Machine-learning estimates, not calculations

tetragonal Nb5Te4(110) on orthorhombic ZnAs(001) by ML-predicted r²SCAN+rVV10 (remark: this method failed a lab check: work of separation) -> work of separation 0.63 J/m²
P63/mmc LiO(10-10) on Pnma Ca2Si(001) by ML-predicted r²SCAN+rVV10 -> work of separation 1.01 J/m²
L12 TmIn3(100) on hexagonal La10Si8O3(10-10) by ML-predicted r²SCAN+rVV10 -> work of separation 1.79 J/m²
tetragonal SnO2(110) on orthorhombic perovskite KNbO3(010) by ML-predicted r²SCAN+rVV10 -> work of separation 1.52 J/m²
hexagonal TiB2(10-11) on hexagonal Mg(10-11) by ML-predicted r²SCAN+rVV10 -> work of separation 2.17 J/m²
Fm-3m Rh(111) on P4/mmm TaRu(111) by ML-predicted r²SCAN+rVV10 -> work of separation 5.08 J/m²
P6/mmm NdGa2(10-11) on F-43m CdS(110) by ML-predicted r²SCAN+rVV10 (remark: this method failed a lab check: work of separation) -> work of separation 1.44 J/m²
cubic ZrN(100) on hexagonal Tc(10-10) by ML-predicted r²SCAN+rVV10 -> work of separation 3.19 J/m²
Rh(111)/olivine-type BeAl2O4(101) interface by ML-predicted r²SCAN+rVV10 (remark: this method failed a lab check: a work of adhesion's change between two substrates) -> work of separation 1.44 J/m²
C2/c Ta6S(100) on R-3m Y2C(10-14) by ML-predicted r²SCAN+rVV10 -> work of separation 2.39 J/m²
Pm-3m TlBr(100) on Fm-3m RbI(100) by ML-predicted r²SCAN+rVV10 -> work of separation 0.2 J/m²
tetragonal Hf2Si(211) on hexagonal ZrNi3(10-11) by ML-predicted r²SCAN+rVV10 -> work of separation 4.55 J/m²
orthorhombic NiSi(001) on tetragonal Pt3Ge(211) by ML-predicted r²SCAN+rVV10 -> work of separation 3.7 J/m²
Pnma ZrGe(001) on P63mc GaN(10-10) by ML-predicted r²SCAN+rVV10 (remark: this method failed a lab check: work of separation) -> work of separation 1.82 J/m²
CuZn(110)/thortveitite-type Sc2Si2O7(110) interface by ML-predicted r²SCAN+rVV10 (remark: this method failed a lab check: a work of adhesion's change between two substrates) -> work of separation 0.73 J/m²
Ce(111)/Li-terminated γ-LiAlO2-type LiAlO2(101) interface by ML-predicted r²SCAN+rVV10 (remark: this method failed a lab check: a work of adhesion's change between two substrates) -> work of separation 1.14 J/m²